Machine-learning estimates, not calculations

When O_{As}-Se_{As} in cubic GaAs is calculated with ML-HSE06, the binding energy (positive if they attract) (O_As(+1) + Se_As(+1) → O_As–Se_As(+2)) is -0.15 eV.
We ran ML-estimated HSE06 on Br_{Ge}-In_{Ge} in diamond-cubic Ge and found that its binding energy (positive if they attract) (Br_Ge(+2) + In_Ge(-1) → Br_Ge–In_Ge(+1)) is 1.27 eV.
We ran ML-estimated HSE06 on Cr_{C}-Si_{C} in cubic C (Fd-3m) and found that its binding energy (positive if they attract) (Cr_C(+1) + Si_C(0) → Cr_C–Si_C(+1)) is -0.99 eV.
We ran surrogate HSE06 on Sc on Ga's site next to Sn on Ga's site in InGaZnO4 (P2/m) (an ordered alloy) and found that its binding energy (positive if they attract) (Fermi level at mid-gap) is 0.04 eV.